Estimated by a model fitted to DFT

Task: estimate the surrogate r2SCAN+rVV10 result for a BaNbO$_3$ (100)/Au (110) junction.
Answer: separation work 1.82 J/m^2

Task: estimate the surrogate r2SCAN+rVV10 result for an InPO$_4$ (011)/ferroelectric orthorhombic ZrO$_2$ (100) junction.
Answer: separation work 1.64 J/m^2

Task: estimate the surrogate r2SCAN+rVV10 result for a tetragonal MoO$_2$ (101)/RbO (011) junction (remark: this method failed a lab check: work of separation).
Answer: separation work 0.57 J/m^2

Task: estimate the surrogate r2SCAN+rVV10 result for a Mg (10$\bar{1}$1)/TiTc (100) junction.
Answer: separation work 3.14 J/m^2